Estimated by a model fitted to DFT

{"compound": "HfO2", "space_group": "Pca21", "system": "Nb_Hf-Sc_Hf complex", "method": "ML-estimated HSE06", "remark": "shallow levels aren't counted", "-3/-4 transition level relative to the CBM (downward) [eV]": 0.21}
{"compound": "BN", "space_group": "F-43m", "system": "F_N-Be_i complex", "method": "ML-estimated HSE06", "remark": "shallow levels aren't counted", "+4/+2 thermodynamic level (from VBM) [eV]": 1.53}
{"compound": "litharge-type SnO", "system": "0 state of Si_O–V_O pair", "method": "ML-estimated r2SCAN", "diffusion barrier [eV]": 2.26}
{"compound": "zircon-type HfSiO4", "system": "Al_Si-V_Hf pair", "method": "estimated HSE06", "binding energy of the pair in charge state 0 [eV]": 0.85}
{"compound": "Hf0.5Zr0.5O2 in hafnia's polar orthorhombic form, with Hf and Zr in alternate (001) planes", "system": "Ga_Hf-Na_i pair", "method": "ML-estimated HSE06", "remark": "shallow levels aren't counted", "transition level above valence band (0/-2) [eV]": 5.05}
{"compound": "Si", "system": "vacancy-assisted Cd on Si sites (with V_Si) [+2], diamond-cubic", "method": "ML-estimated HSE06", "migration energy [eV]": 1.67}
{"compound": "4H-SiC", "system": "Bi_C-Co_i pair", "method": "estimated HSE06", "reaction energy gain for Bi_C(+1) + Co_i(+2) → Bi_C–Co_i(+3) [eV]": -0.76}
{"compound": "bixbyite In2O3", "space_group": "Ia-3", "system": "nearest-neighbor pair of an O_i interstitial and a Ta atom occupying an In site", "method": "ML-HSE06", "remark": "shallow levels aren't counted", "ε(+2/0) referenced to the valence band edge [eV]": 1.64}
{"compound": "bulk 2H-WS2", "system": "Ag_W-As_W complex", "method": "surrogate HSE06", "binding energy (positive if they attract) (Ag_W(-1) + As_W(-1) → Ag_W–As_W(-2)) [eV]": -0.09}
{"compound": "C", "space_group": "Fd-3m", "system": "interstitial Cl next to interstitial Mn", "method": "estimated HSE06", "energy released by the reaction Cl_i(-1) + Mn_i(0) → Cl_i–Mn_i(-1) [eV]": 2.24}
{"compound": "diamond-cubic Ge", "space_group": "Fd-3m", "system": "B on Ge's site next to interstitial vanadium (V, which isn't a vacancy)", "method": "ML-estimated hybrid DFT (HSE06)", "remark": "shallow levels aren't counted", "donor ionization energy (0/+) [eV]": 0.25}
{"compound": "cubic Y2O3", "system": "substitutional Mg on the Y site immediately neighbouring Zr occupying one Y site", "method": "surrogate HSE06", "defect-pair binding energy for Mg_Y(-1) + Zr_Y(+1) → Mg_Y–Zr_Y(0) [eV]": 0.39}
{"compound": "Ga2O3", "space_group": "C2/m", "system": "As interstitial in the +1 charge state, β-phase", "method": "ML-r2SCAN", "migration barrier [eV]": 0.51}
{"compound": "LaAlO3", "system": "interstitial Ge, q = +4, rhombohedral", "method": "surrogate HSE06", "rate-limiting migration barrier [eV]": 1.91}
{"compound": "wurtzite AlN", "system": "Mo on Al's site next to Ti on Al's site", "method": "surrogate HSE06", "equilibrium binding energy at the conduction band's bottom [eV]": 0.37}
{"compound": "β-Si3N4", "space_group": "P63/m", "system": "P on Si's site next to interstitial Li", "method": "estimated HSE06", "energy lowering upon pairing, P_Si(-1) + Li_i(+1) → P_Si–Li_i(0) [eV]": 1.71}